{"compound": "monoclinic Hg₄GeTe₅", "space_group": "P2₁, monoclinic", "method": "ML-r2SCAN+rVV10", "remark": "without LO-TO splitting", "highest-frequency Γ mode without LO–TO splitting [cm^-1]": 201}